Machine-learning estimates, not calculations

formula, functional, remark, result
Re (0001)/Sr-terminated orthorhombic perovskite-structured SrSnO₃ (010) interface, estimated r²SCAN+rVV10, this method failed a lab check: a work of adhesion's change between two substrates, work of interfacial separation per unit area 1.05 J/m^2
I4/m Ta4N5(001) on R-3m B(01-12), estimated r²SCAN+rVV10, this method failed a lab check: work of separation, interface separation energy 3 J/m^2
Ag₂SO₄ (001) (Fddd) deposited on ZnSe (110) (F4̄3m), estimated r²SCAN+rVV10, -, interface separation energy 0.6 J/m^2
PtIn₂ (110) (Fm3̄m) deposited on SiC (110) (F4̄3m), estimated r²SCAN+rVV10, this method failed a lab check: work of separation, interface separation energy 2.33 J/m^2
HfO₂ (001) (Pbca) deposited on BiVO₄ (010) (C2/c), estimated r²SCAN+rVV10, -, interface separation energy 2.17 J/m^2
AlO₂H (100) (Pnma) deposited on PbClF (001) (P4/nmm), estimated r²SCAN+rVV10, -, interface separation energy 0.27 J/m^2
RbLuSe₂ (101̄4) (R3̄m) deposited on NaBr (110) (Fm3̄m), estimated r²SCAN+rVV10, -, interface separation energy 0.4 J/m^2
Pm-3m RuAl(111) on R-3m KDyS2(0001), estimated r²SCAN+rVV10, this method failed a lab check: work of separation, interface separation energy 0.92 J/m^2
Be(0001) on Al2SiO5(001) (andalusite structure), estimated r²SCAN+rVV10, this method failed a lab check: a work of adhesion's change between two substrates, work of interfacial separation per unit area 0.88 J/m^2
MoC (101̄0) (P6̄m2) deposited on LiGa (111) (Fd3̄m), estimated r²SCAN+rVV10, -, interface separation energy 2.1 J/m^2
Pd (111)/wurtzite-structured GaN (101̄0) interface, estimated r²SCAN+rVV10, this method failed its lab check, work of interfacial separation per unit area 2.37 J/m^2
ScAl₃ (110) (Pm3̄m) deposited on SrS (100) (Fm3̄m), estimated r²SCAN+rVV10, this method failed a lab check: work of separation, interface separation energy 0.62 J/m^2
RuSe₂ (100) (Pa3̄) deposited on Ba₃MgNb₂O₉ (101̄2) (P3̄m1), estimated r²SCAN+rVV10, -, interface separation energy 0.8 J/m^2
ZrSi (010) (Cmcm) deposited on RbSmO₂ (101̄4) (R3̄m), estimated r²SCAN+rVV10, this method failed a lab check: work of separation, interface separation energy 1.05 J/m^2
Pt₂Te₃ (0001) (R3̄m) deposited on MoO₂ (001) (P4₂/mnm), estimated r²SCAN+rVV10, -, interface separation energy 0.91 J/m^2
K₃AuO (110) (Pm3̄m) deposited on ZrO₂ (110) (Pca2₁), estimated r²SCAN+rVV10, -, interface separation energy 1.09 J/m^2
TiAl (101)/β-NaFeO2-structured LiGaO₂ (100) interface, estimated r²SCAN+rVV10, this method failed a lab check: a work of adhesion's change between two substrates, work of interfacial separation per unit area 2.45 J/m^2
ThOS (001) (P4/nmm) deposited on NdSe₂ (100) (P2₁/c), estimated r²SCAN+rVV10, -, interface separation energy 0.41 J/m^2
Bi₂Te₂S (0001) (R3̄m) deposited on Sc₂O₂S (0001) (P6₃/mmc), estimated r²SCAN+rVV10, -, interface separation energy 0.23 J/m^2
Zn (0001)/FeB-structured TiSi (110) interface, estimated r²SCAN+rVV10, "this method has passed no lab check, and failed one on pairs that react", work of interfacial separation per unit area 1.85 J/m^2
Cu (111) (Fm3̄m) deposited on LiTl (100) (Pm3̄m), estimated r²SCAN+rVV10, -, interface separation energy 1.89 J/m^2
SrAg₅ (112̄1) (P6/mmm) deposited on Pd₄S (100) (P4̄2₁c), estimated r²SCAN+rVV10, -, interface separation energy 2.81 J/m^2
I-43d Cu15Si4(100) on Pm-3m RbCaF3(100), estimated r²SCAN+rVV10, this method failed a lab check: work of separation, interface separation energy 0.63 J/m^2
MnPS₃ (001) (C2/m) deposited on V₂O₅ (001) (P2₁/m), estimated r²SCAN+rVV10, -, interface separation energy 0.22 J/m^2